monoclinic Ga$_{2}$Ag$_{2}$TeO$_{3}$ (C2), at 300 K; ML-r2SCAN; lattice thermal conductivity without isotope scattering 0.81 W/(m K)
triclinic Mg$_{4}$Si$_{2}$SbSe$_{4}$F$_{11}$ (P$\bar{1}$), at 300 K; ML-r2SCAN; lattice thermal conductivity without isotope scattering 1.92 W/(m K)
cubic BiNa$_{3}$S$_{3}$ (P2$_{1}$3), at 300 K; ML-r2SCAN; lattice thermal conductivity without isotope scattering 0.67 W/(m K)
ScGdS3 (Pnma), temperature: 300; ML-r2SCAN+rVV10; direction-averaged phonon thermal conductivity of the isotopically pure crystal at room temperature from the Boltzmann transport equation with r2SCAN 2.04 W/(m K)
cubic zirconium(IV) nitride (Zr$_{3}$N$_{4}$) (I$\bar{4}$3d); ML-r2SCAN; direction-averaged phonon thermal conductivity of the isotopically pure crystal at room temperature from the Boltzmann transport equation with r2SCAN 8.0 W/(m K)
monoclinic Dy$_{2}$OS$_{2}$ (P2$_{1}$/c), at 300 K; ML-r2SCAN; lattice thermal conductivity without isotope scattering 3.8 W/(m K)
tetragonal Al$_{2}$MgGeSb$_{4}$ (I$\bar{4}$2m), temperature: 300; ML-r2SCAN+rVV10; direction-averaged phonon thermal conductivity of the isotopically pure crystal at room temperature from the Boltzmann transport equation with r2SCAN 19.2 W/(m K)
trigonal rubidium calcium fluoride (RbCaF$_{3}$) (P3$_{2}$21), at 300 K; ML-r2SCAN; lattice thermal conductivity without isotope scattering 1.42 W/(m K)